According to ML-r²SCAN, Nb₂La₂GeSi in No. 99 has a single-crystal elastic constant C33 of 123 GPa.